At the ML-r2SCAN meta-GGA level, a (0001)-oriented surface of SrSc3N4 (strontium scandium nitride) (P63/mmc) shows a WF of 2.49 eV. At the ML-r2SCAN+rVV10 level, a (2 1 1)-oriented surface of Ga2Sn2Ge (gallium tin germanide) (I-4) shows a WF of 4.46 eV.